According to ML-DFT-r2SCAN, PrPt [Cmcm] has a plasma frequency of 5.26 eV.
According to an ML model of a dielectric-dependent hybrid+SOC, the SrZrxSn1−xO3 (x = 0.5)/strontium stannate interface, coherently strained to (001)-oriented SrSnO3 (remark: this method failed a lab check) has an electron barrier from the first layer into the second of -2.53 eV.
According to ML-r2SCAN+rVV10, a neutral O-site vacancy in Pb2Ba8O8(O2) [P1] (O-rich) has a formation energy of 4.58 eV.
According to ML-r2SCANh, Rb2La2IrO7 [R-3c] has a static dielectric constant of 16.9.
According to ML-DFT-r2SCAN, Ba2ScSbO6 [I-4] has a bulk modulus of 147 GPa.
At the ML-DFT-r2SCAN level, cobalt(IV) oxide [C2/c] shows a mean lattice thermal conductivity with one isotope of each element at 300 K by the Boltzmann equation in r2SCAN of 55 W/(m K).
At the ML-DFT-r2SCAN level, a (11-20) slab of Y3Ni2In4 [P-6] shows a surface energy of 1.24 J/m2.
At the ML-r2SCAN with hybrid band edges level, the Hf2Nd2O7/indium arsenide interface (remark: a learned potential made the glass; this method failed a lab check; 4f levels left out) shows an electron barrier of 3.35 eV.